- monoclinic NbTiCdLiS6 (No. 7): ML-HSE static ε_r 46.5
- ZnIn2ClF3 (P21/c): ML-GW (G₀W₀@r2SCAN) predicted band gap E_g 2.93 eV
- Ti2Ga3 on top of GaN(000-1): ML-r²SCAN specific interfacial energy 0.62 J/m²
- cubic SnAlC2N2 (No. 212): ML-HSE06 with spin-orbit coupling predicted band gap E_g 1.61 eV
- In0.625Ga0.375As/Al0.5625Ga0.4375As0.4375Sb0.5625 interface grown on InP0.5625Sb0.4375(001): ML-HSE06 + SOC (remark: this method failed a lab check) valence band offset of In0.625Ga0.375As with respect to Al0.5625Ga0.4375As0.4375Sb0.5625 -0.08 eV
- In0.375Al0.625Sb/In0.8125Al0.1875As interface grown on Al0.5625Ga0.4375Sb(001): ML-HSE06 + SOC (remark: this method failed a lab check) conduction band offset of In0.8125Al0.1875As with respect to In0.375Al0.625Sb -1.20 eV
- monoclinic Cd2Mg2TeS3 (No. 5): ML-HSEsol electronic part of the relative permittivity (ε_el) 4.88
- a-W–Mg–B (51 at.% W, 16 at.% Mg and 33 at.% B): ML-r²SCAN (remark: a learned potential made the glass; the modulus is about 15% above a fully relaxed glass's) modulus of elasticity 207 GPa
- CdSc on amorphous Al2O3: ML-r²SCAN (remark: a learned potential made the glass) work of separation W_sep without relaxation 2.64 J/m²
- LaIr3Si2 (P6/mmm), (11-21) surface: ML-r²SCAN electron work function 4.25 eV
- Ti5Ge3 on top of Si(001), with interfacial Ag: ML-r²SCAN specific interfacial energy 0.80 J/m²
- trigonal CeNaCsCl6 (No. 163): ML-r2SCAN+rVV10 formation energy from the elements -2.30 eV atom⁻¹
- orthorhombic CdYRbS3 (No. 63): ML-r2SCAN+rVV10 predicted band gap E_g 3.09 eV
- tetragonal Ga9RbCs2 (No. 119), temperature: 300: ML-r2SCAN+D4 isotopically pure average lattice thermal conductivity at 300 K (r2SCAN, BTE) 1.16 W/mK
- non-crystalline Fe–Si–C–N (22 at.% Fe, 31 at.% Si, 38 at.% C and 9 at.% N, ρ = 2.013 g/cm³): ML-r2SCAN+rVV10 (remark: a learned potential made the glass) modulus of elasticity 137 GPa
- monoclinic C12H10Pd2PbS2 (No. 14): ML-r2SCAN+rVV10 shear modulus G 9.2 GPa
- GaAs0.25Sb0.75/In0.9375Al0.0625As0.8125Sb0.1875 on GaSb(001): ML-HSE06 + SOC (remark: this method failed a lab check) valence band offset of GaAs0.25Sb0.75 with respect to In0.9375Al0.0625As0.8125Sb0.1875 0.36 eV
- orthorhombic La4N2Te3 (No. 62), (011)-oriented surface, from the bulk band edges: ML-HSE VBM depth below vacuum 4.66 eV
- hexagonal DyCeBr3Cl3 (No. 176), Br monovacancy: ML-HSE (remark: further charges may be stable; 4f levels left out) transition level ε(0/-) measured from the VBM 3.77 eV
- orthorhombic BaSi2O2N2 (No. 36), (110)-oriented surface: ML-r²SCAN surface formation energy 1.24 J/m²
- amorphous Zr67Al17Si11Hf5 oxide: ML-r2SCAN+rVV10 (remark: a learned potential made the glass) modulus of elasticity 133 GPa
- hexagonal AuCoZnZr (No. 191): ML-r2SCAN+rVV10 predicted band gap E_g 0.00 eV
- Cs4K2Te3Os3Se6O36 (R3): ML-HSE predicted band gap E_g 1.95 eV
- CaSn2S3 (I4/mmm), neutral S vacancy, S-rich: ML-r²SCAN E_form 2.73 eV